Formula  Theory  Remark  Electron Schottky barrier [eV]
film of TaSi$_{2}$ on c-BN (001)  ML-r2SCAN with HSE06 band edges  this method failed a lab check  2.94
film of Cu$_{2}$Sb on Ge (110)  ML-r2SCAN with HSE06 band edges  this method failed a lab check  0.59
ScNi2 on InP(001)  ML-r2SCAN with HSE06 band edges  this method failed a lab check  0.15
CaAl2 on diamond(001)  ML-r2SCAN with HSE06 band edges  this method failed a lab check  4.32